Estimates, from a fitted model

For each compound: ML-estimated Debye temperature [K]; ML-estimated atomic volume [Å³]
Au3Bi3.97As0.03Ce3 is 189 26.7
V0.13Pt0.87 is 269 14.76
Rb6InP3 is 160 36.1
Y2Cr3S2 is 357 17.72
Y5Pd2In4 is 249 24.2
CrSnSe3 is 211 23.3
CaTiSn3 is 241 23.8
SbCu13 is 309 12.39
ErReSi is 290 18.03
Mo0.25W0.75 is 391 15.73
Be2Cu is 701 9.16
Ba3Co2O6 is 303 15.59
CsCa2O2 [I4/mmm, #139] is 258 24.1
Mo2.3Re2.7Ga3 is 391 14.91
NbNiZn is 374 14.12
LaRhAl4C2 is 493 15.13
Hf2LaSb2 is 211 25.2
Ti0.82Nb0.272Al0.6356Si0.2724 is 540 15.96
La2Mg5Si is 315 25.4
Er2CoW2Cr2O14 is 412 11.54
Ba5Sb3 is 157 42.1
ZrTaAu is 261 19.04
Al0.1Re3Ge6.9 is 423 15.47
Dy2Co2Si2C is 396 15.45
Sr3CrGaO6 [R-3c, #167] is 457 13.25
HfTl3Cl13 is 124 29.5
TbSr0.29Ba0.71NiO4 is 378 13.13
Ba2TeO5 is 335 15.60
ZrTiPt is 275 17.95
MnSH6C8O8 is 320 10.93
Y4AuPd is 203 25.9
Na1.24Al0.98Si0.76Ga0.014 is 349 23.0